Throughout this document, values are a machine-learned model's estimates of what the named functional would produce, not calculations or measurements. Some random noise has been added.

For an interface between NbIr and Si(110) containing a single Na interstitial (remark: an idealized interface), ML-estimated r2SCAN gives the segregation energy per dopant atom as -2.16 eV.
For a single O vacancy and the Sc_Zn substitutional defect side by side in crystalline InGaZnO4, with Ga and Zn ordered in rows, the ML-estimated HSE06 pairing energy (isolated neutral defects minus neutral pair, positive if bound) is -0.7 eV.
Method: ML-estimated r2SCAN+rVV10; property: separation energy per unit area (after relaxation, impurity kept on the side that minimizes the energy); structure: Rh(001) on bixbyite-type In2O3(110) with 7.6e14 atoms/cm² of Cl where the two meet (remark: this method failed a lab check: a work of adhesion's change between two substrates); value: 0.47 J/m2.
The ML-estimated r2SCAN data give the work of separation (relaxed separated slabs minus the joined interface, per unit area, with the impurity on its preferred side) for Ag(111) bonded to IrO2(110) (rutile structure) with 12.9 atoms/nm² of C in between (remark: not checked against measurements) as about 0.6 J/m².
Using ML-estimated r2SCAN, we find that the segregation energy (negative when the best interface site is more stable than a site inside the semiconductor) for the Zn_i defect placed at the TaB-on-Si(110) interface (remark: an idealized interface) is about -2.3 eV.
The predicted interfacial work of separation for CuAu(101) bonded to tetragonal zirconia-type HfO2(101) with 5.6 atoms/nm² of B in between (remark: this method failed a lab check: a work of adhesion's change between two substrates), using ML-estimated r2SCAN+rVV10, is 1.2 J/m2.
The ML-estimated r2SCAN data give the dopant segregation energy (best interface site relative to the semiconductor interior, negative if the interface is preferred) for the Hf5Ge3 (Mn5Si3 type)/SiGe(001) heterointerface hosting a substitutional B atom (remark: an idealized interface) as -1.3 eV.
For a system consisting of a vacancy whose nearest neighbours include two Se and two Mg in Si (Fd-3m) (remark: all defects neutral), the ML-estimated HSE06 overall binding energy is about 8.3 eV.
For a system consisting of the Cr(110)/fluorite-type ThO2(110) junction incorporating a sheet density of 3.0e14 C atoms per cm² (remark: not checked against measurements), the ML-estimated r2SCAN interfacial work of separation (both surfaces relaxed, impurity retained by the one that binds it more strongly) is 0.9 J/m2.
If ML-estimated r2SCAN is used for a substitutional Te atom at the plane of contact between ScNiSi and Si(001) (remark: an idealized interface), the resulting segregation energy per atom (most stable interface position minus a position inside the semiconductor) is -1.8 eV.
Our ML-estimated HSE06 estimate of the pair binding strength (energy by which the neutral pair lies below its separate neutral constituents) for one Ni atom in an interstitial position and the B interstitial in adjacent positions in the hafnon, HfSiO4 lattice is about 1.42 eV.
The capture energy (drop in energy on adding one neutral interstitial to the neutral cluster) obtained with ML-estimated HSE06 for the Cu interstitial trapped by a monovacancy with three Al substituted in its first shell in silicon is 1.81 eV.
The ML-estimated HSE06 prediction for the complex binding energy (sum of the two neutral formation energies minus that of the neutral pair) of a single Nb interstitial directly beside a single Si atom replacing Hf in monoclinic HfO2 is 3.2 eV.
ML-estimated HSE06 predicts the defect binding energy (pair and separate parts all uncharged, positive means bound) for Be at a site normally held by Si in the first coordination shell of the Ag_i defect in Si2N2O to be 5.6 eV.
For the Rh(111)-on-OsO2(101) (rutile structure) interface carrying N impurities at 1.1e15 cm⁻² (remark: not checked against measurements), ML-estimated r2SCAN gives the separation energy per unit area (after relaxation, impurity kept on the side that minimizes the energy) as 0.8 J/m².
The ML-estimated r2SCAN number for the energy of segregation (dopant at the optimal interface site minus dopant in the semiconductor) of Bi substituting for Si sitting between the Lu film and the Si(110) surface (remark: an idealized interface) is -1.51 eV.
We report the ML-estimated HSE06 pair binding energy (neutral charge states, negative if unbound) for a pair of adjacent defects in 4H-SiC comprising As at a site normally held by Si and the Pd-on-Si substitution as 2.8 eV.
